# Machine-learning estimates for possibly hypothetical materials (not calculations)

We ran ML-DFT (r2SCAN) on Li4Sr3Ge2N6 (space group Cm) and found that its electron effective mass is 0.37 electron masses.